Values estimated by a neural network for real and hypothetical materials

ML-r²SCAN+rVV10 with HSE06 band edges run on InNbO4(11-1) deposited on Ge2As2Te5(0001) finished: valence offset (film less substrate) = -3.1 eV
ML-r²SCAN+rVV10 with HSE06 band edges run on AlGaN2(010) [wurtzite (10-10)] deposited on LaOBr(001) finished: valence offset (film less substrate) = 1.2 eV
ML-r²SCAN+rVV10 with HSE06 band edges run on cubic CuI(100) deposited on RuSe2(100) finished: valence offset (film less substrate) = 0.4 eV
ML-r²SCAN+rVV10 with HSE06 band edges run on AgInSe2(101) deposited on ZnRh2O4(110), fit 2 finished: valence offset (film less substrate) = 0.6 eV
ML-r²SCAN+rVV10 with HSE06 band edges run on R-3m RbLaS2(0001) on I-42d CuInSe2(110) finished: valence offset (film less substrate) = 0.7 eV
ML-r²SCAN+rVV10 with HSE06 band edges run on KBr(110) deposited on cubic ZrO2(111), fit 2 finished: valence offset (film less substrate) = 0.5 eV
ML-r²SCAN+rVV10 with HSE06 band edges run on FeAs2(101) deposited on Ca4P2O(001), fit 2 finished: valence offset (film less substrate) = 0.6 eV
ML-r²SCAN+rVV10 with HSE06 band edges run on Li2Te(110) deposited on RbIO3(11-20) finished: valence offset (film less substrate) = 2.3 eV
ML-r²SCAN+rVV10 with HSE06 band edges run on CaSO4(001) deposited on CuInSe2(101) finished: valence offset (film less substrate) = -3.3 eV
ML-r²SCAN+rVV10 with HSE06 band edges run on HfGeO4(001) deposited on PbBrF(001) finished: valence offset (film less substrate) = -1.3 eV
ML-r²SCAN+rVV10 with HSE06 band edges run on Bi2In4S9(001) deposited on Si3Ge(110) [diamond structure (100)] finished: valence offset (film less substrate) = -1.4 eV
ML-r²SCAN+rVV10 with HSE06 band edges run on BaO2(001) deposited on In2S3(001) finished: valence offset (film less substrate) = -0.1 eV
ML-r²SCAN+rVV10 with HSE06 band edges run on KZnF3(100) deposited on FeAs2(101) finished: valence offset (film less substrate) = -3.1 eV
ML-r²SCAN+rVV10 with HSE06 band edges run on SrS(100) deposited on RuP2(010) finished: valence offset (film less substrate) = -0.4 eV
ML-r²SCAN+rVV10 with HSE06 band edges run on BeO(10-10) deposited on CuInSe2(110) finished: valence offset (film less substrate) = -3.5 eV
ML-r²SCAN+rVV10 with HSE06 band edges run on YCuO2(11-20) deposited on CdZnTe2(100) [zincblende (110)] finished: valence offset (film less substrate) = -0.9 eV
ML-r²SCAN+rVV10 with HSE06 band edges run on SrBi2Ta2O9(110) deposited on AlN(0001)A finished: valence offset (film less substrate) = -0.4 eV
ML-r²SCAN+rVV10 with HSE06 band edges run on CuGaSe2(101) deposited on KF(100) finished: valence offset (film less substrate) = 3.1 eV
ML-r²SCAN+rVV10 with HSE06 band edges run on Pm-3m SrZrO3(110) on Pm-3m Ca3BiN(110) finished: valence offset (film less substrate) = -4.6 eV
ML-r²SCAN+rVV10 with HSE06 band edges run on ZnCN2(110) deposited on GaS(0001) finished: valence offset (film less substrate) = -1.1 eV
ML-r²SCAN+rVV10 with HSE06 band edges run on BiInO3(110) deposited on MgBr2(0001) finished: valence offset (film less substrate) = 1.8 eV
ML-r²SCAN+rVV10 with HSE06 band edges run on Fd-3m Si(100) on Fm-3m CeO2(110) finished: valence offset (film less substrate) = 2.3 eV
ML-r²SCAN+rVV10 with HSE06 band edges run on rhombohedral Ga2O3(10-11) deposited on Te2SO7(010) finished: valence offset (film less substrate) = 1.2 eV
ML-r²SCAN+rVV10 with HSE06 band edges run on F-43m LiZnP(110) on Fd-3m MgRh2O4(100) finished: valence offset (film less substrate) = 1.0 eV
ML-r²SCAN+rVV10 with HSE06 band edges run on P41212 SiO2(101) on P-3m1 CaCd2P2(0001) finished: valence offset (film less substrate) = -3.9 eV
ML-r²SCAN+rVV10 with HSE06 band edges run on MgF2(100) deposited on Ba3GeO(010) finished: valence offset (film less substrate) = -7.2 eV
ML-r²SCAN+rVV10 with HSE06 band edges run on CaCd2P2(10-11) deposited on Si2N2O(110) finished: valence offset (film less substrate) = 2.1 eV
ML-r²SCAN+rVV10 with HSE06 band edges run on Ba3In2O6(001) deposited on CuInTe2(110) finished: valence offset (film less substrate) = -1.8 eV
ML-r²SCAN+rVV10 with HSE06 band edges run on KBrO3(11-20) deposited on Cu2ZnSiTe4(001) finished: valence offset (film less substrate) = -3.5 eV
ML-r²SCAN+rVV10 with HSE06 band edges run on CrN(100) deposited on Ge(100) finished: valence offset (film less substrate) = -1.1 eV
ML-r²SCAN+rVV10 with HSE06 band edges run on CaSe(100) deposited on Na2S5(110) finished: valence offset (film less substrate) = 0.6 eV
ML-r²SCAN+rVV10 with HSE06 band edges run on SnS2(0001) deposited on monoclinic ZrO2(11-1) finished: valence offset (film less substrate) = 0.2 eV